Estimated by a model fitted to DFT

When migration of the C interstitial in zirconium dioxide (P4<sub>2</sub>/nmc, tetragonal) (tetragonal, -2 charge state) is calculated with ML-estimated r2SCAN meta-GGA, the migration barrier is 1.64 eV. When migration of the Ag interstitial in germania (P3<sub>1</sub>21, trigonal) (α-quartz, neutral) is calculated with ML-predicted HSE06 hybrid DFT, the migration barrier is 0.19 eV. When diffusion of C-site Mo via C vacancies in carbon (Fd-3m, cubic) (diamond-cubic, -1 charge state) is calculated with estimated r2SCAN meta-GGA, the migration barrier is 8.2 eV. When migration of the Mo interstitial in copper(I) oxide (Pn-3m, cubic) (cuprite, +4 charge state) is calculated with estimated r2SCAN meta-GGA, the migration barrier is 0.93 eV. We ran ML-predicted r2SCAN meta-GGA on migration of the Ag interstitial in zinc(II) oxide (P6<sub>3</sub>mc, hexagonal) (wurtzite, +2 charge state) and found that its migration barrier is 0.52 eV. When migration of the Co interstitial in silicon carbide (P6<sub>3</sub>mc, hexagonal) (4H, +1 charge state) is calculated with surrogate r2SCAN meta-GGA, the migration barrier is 2.22 eV. We ran estimated r2SCAN meta-GGA on migration of the S interstitial in yttria (Ia-3, cubic) (bixbyite, -2 charge state) and found that its migration barrier is 1.71 eV. When Bi migration by the interstitial mechanism in GaP (F-43m) (zinc-blende, charge +3) is calculated with ML-estimated r2SCAN meta-GGA, the migration barrier is 1.6 eV. We ran ML-r2SCAN meta-GGA on Sn migration by the interstitial mechanism in WS2 (P63/mmc) (bulk 2H, charge +4) and found that its migration barrier is 1.5 eV. When migration of the S interstitial in HZO (Pc, monoclinic) (ordered ferroelectric, neutral) is calculated with ML-predicted r2SCAN meta-GGA, the migration barrier is 0.88 eV. When diffusion of O-site S via O vacancies in stannous oxide (P4/nmm, tetragonal) (tetragonal, neutral) is calculated with estimated HSE06 hybrid DFT, the migration barrier is 2.26 eV. When Mo migration by the interstitial mechanism in Ge (Fd-3m) (diamond-cubic, charge +3) is calculated with ML-predicted r2SCAN meta-GGA, the migration barrier is 1.35 eV. We ran ML-estimated r2SCAN meta-GGA on migration of the Ca interstitial in molybdenum disulphide (P6<sub>3</sub>/mmc, hexagonal) (bulk 2H, +2 charge state) and found that its migration barrier is 1.38 eV. We ran ML-estimated HSE06 hybrid DFT on migration of the Cu interstitial in lanthana (P-3m1, trigonal) (hexagonal, -1 charge state) and found that its migration barrier is 0.91 eV. When diffusion of O-site Br via O vacancies in magnesia (Fm-3m, cubic) (rock-salt, +3 charge state) is calculated with ML-predicted r2SCAN meta-GGA, the migration barrier is 2.57 eV. We ran surrogate HSE06 hybrid DFT on migration of the Ta interstitial in cadmium telluride (F-43m, cubic) (zinc-blende, +3 charge state) and found that its migration barrier is 1.3 eV. We ran estimated r2SCAN meta-GGA on diffusion of Zn-site Ta via Zn vacancies in zinc(II) selenide (F-43m, cubic) (zinc-blende, -1 charge state) and found that its migration barrier is 1.68 eV. When diffusion of Ga-site Mo via Ga vacancies in gallium antimonide (F-43m, cubic) (zinc-blende, -2 charge state) is calculated with estimated HSE06 hybrid DFT, the migration barrier is 1.87 eV.